{"compound": "Sr₂CaZr₁₀SbO₁₂", "space_group": "C2/m", "method": "ML-DFT-r2SCAN", "interband ε2 (3 eV)": 6.9}
{"compound": "NiPd₆InTe (nickel palladium indium telluride)", "space_group": "P4/mmm", "method": "ML-DFT-r2SCAN", "reflectance (650 nm) [%]": 67}
{"compound": "Mg₆MnCdIrPd₂", "space_group": "Pm", "method": "ML-DFT-r2SCAN", "mean interband ε2 from 800 to 2500 nm": 47}
{"compound": "Ba₃SrNb₂O₉ (barium strontium niobium oxide)", "space_group": "P-3m1", "system": "(01-13) face, from the bulk band edges", "method": "ML-DFT-HSE06", "electron affinity [eV]": 1.3}